Estimates, from a fitted model

# ML-estimated forbidden gap [electronvolts]
scandium thiophosphate: 2.52
Sb2.6In0.4IO4: 2.59
Zn0.06Cd1.94SSe: 2.03
Cs6K5B11O22: 5.68
K2MoSO6: 3.89
Ca2Se3Sb2O2: 1.43
Cd0.75In1.89Al0.21Ag0.2Se4: 1.60
Sr3Ho2(PS4)4: 3.14
Ba2Ca2Tm4O10: 5.06
Mg2Cd2O7: 3.96
K8Ce2Br18O53: 3.23
DyV2Bi0.97Y0.03O8: 2.66
NaC0.4N0.6: 4.24
Rb2SnBr3.55I2.45: 1.89
Yb2O2CN1.98Cl0.02: 3.63
Ba3PO: 1.27